These calculated values have been blurred a little, so none is exact.

For reference, the approximate DFT-HSE06 transition level below conduction band (+2/+1) for a Ca<sub>Al</sub>-Ge<sub>Al</sub> pair in alpha-aluminum oxide is about 7.9 eV.
The segregation energy (from the interior of GaAs) obtained with approximate DFT-r2SCAN for interstitial Cu at the AlAs/GaAs(001) interface (1.56×10¹⁴ cm⁻²) is -0.2 eV.
The entry for WN(10-10)/IrGe(001) records the approximate r2SCAN+rVV10 work of separation as 1.0 J/m².
The vacancy formation energy obtained with approximate DFT-r2SCAN for diffusion of tantalum-site nickel via tantalum vacancies in bcc tantalum (Im-3m) is about 2.89 eV.
Method: approximate r2SCAN (VASP, relaxed, spin orbit: False); property: segregation energy from the bulk; structure: a-Pt<sub>0.50</sub>Si<sub>0.50</sub>/Si interface model 2 with As_Si in plane 2 (site 1, 4 Si in the first shell); value: about -0.91 eV.
For the interface of Si<sub>0.5</sub>Ge<sub>0.5</sub> grown on (111) silicon (remark: the alloy is an ordered stand-in), approximate DFT-r2SCAN gives the valence band offset (Si0.5Ge0.5 less Si) as 0.39 eV.
